Machine-learning estimates, not calculations

compound, method, remark, work of separation [J/m^2]
CoAl (110) on a Zr-ended ZrB2 (0001) substrate, ML-predicted r²SCAN+rVV10, "this method has passed no lab check, and failed one on pairs that react", 4.47
hexagonal ScTe (10-11) covered by tetragonal MnAl (001), ML-predicted r²SCAN+rVV10, -, 2.12
cubic RbH (100) covered by tetragonal AcOCl (001), ML-predicted r²SCAN+rVV10, -, 0.2
Im-3m W(110) on Cmmm Nb5B6(010), ML-predicted r²SCAN+rVV10, -, 5.09
Pm-3m PdCu3(111) on P-3m1 Ta2C(0001), ML-predicted r²SCAN+rVV10, -, 4.58
orthorhombic Sr2Ta2O7 (010) covered by orthorhombic SrZrO3 (001), ML-predicted r²SCAN+rVV10, -, 1.09
trirutile Bi2MgO6 (110) covered by cubic Fe (110), ML-predicted r²SCAN+rVV10, this method failed a lab check: work of separation, 4.94
hexagonal Ru (10-11) covered by tetragonal Ir3Si (101), ML-predicted r²SCAN+rVV10, -, 5.52